The following values are all machine-learning estimates of the named functional's results, rather than calculations or measurements. Some random noise has been added.

[ML-predicted r2SCAN] The relaxed work of separation (cost per unit area of detaching the film, with the impurity on the more favourable face) for the Sn(100)/HfSi2(111) (C49 structure) junction incorporating Cl at 2.6 atoms per nm² (remark: not checked against measurements) is 0.8 J/m².
Note that the ML-predicted r2SCAN relaxed separation energy per unit area for Au(111) on zircon-type YVO4(100) with 0.92 ML of P between them (remark: not checked against measurements) is 0.13 J/m².
If you need the interfacial work of separation for RuO2(101) (rutile structure) covered first with 6.2e14 atoms/cm² of C and then with Au(111) (remark: not checked against measurements), ML-predicted r2SCAN gives 0.1 J/m2.
ML-predicted r2SCAN+rVV10 predicts the impurity-modified work of separation for tugarinovite-type MoO2(010) coated with Ru(0001), with 8.7 F atoms per square nanometre at the boundary (remark: this method has passed no lab check, and failed one on pairs that react) to be 2.6 J/m².
For an interface holding 0.80 ML of S between Pt(111) and delafossite-type PtCoO2(01-12) (remark: this method has passed no lab check, and failed one on pairs that react), the relaxed work of adhesion expected from ML-predicted r2SCAN+rVV10 is about 1.37 J/m2.
Entry for Nb(110) on baddeleyite-type HfO2(-111) with 3.4e14 N atoms per square centimetre between them (remark: this method failed a lab check: a work of adhesion's change between two substrates): ML-predicted r2SCAN+rVV10 relaxed film-substrate work of separation = about 2.0 J/m².
This section concerns an overlayer of Al(111) on B-ended aluminium diboride-type ZrB2(0001) with 3.3 atoms/nm² of C at the buried interface (remark: this method has passed no lab check, and failed one on pairs that react), whose relaxed work of adhesion in ML-predicted r2SCAN+rVV10 is 3.16 J/m².
The relaxed film-substrate work of separation that ML-predicted r2SCAN assigns to the CoAl(110)/C54-type TiSi2(111) interface with 1/4 ML of F (remark: not checked against measurements) is 1.9 J/m2.
Estimated relaxed film-substrate work of separation for Cu(111) in contact with TiN(001) (rock salt structure) across an interface containing 1/2 ML of C (remark: not checked against measurements) (ML-predicted r2SCAN): 1.10 J/m2.
The entry for the Rh(111)/MgO(110) (rock salt structure) interface after the addition of 1/3 ML of Zr (remark: this method failed a lab check: a work of adhesion's change between two substrates) records the ML-predicted r2SCAN+rVV10 work of separation (relaxed, with the impurity staying on whichever surface gives the lower energy) as 2.9 J/m2.
ML-predicted r2SCAN+rVV10 | the RuAl(110)/Hf-ended SrHfO3(101) (orthorhombic perovskite structure) interface with O impurities at 9.0e14 cm⁻² (remark: this method failed a lab check: a work of adhesion's change between two substrates) | relaxed work of separation (impurity left on the energetically preferred surface) | 1.5 J/m²
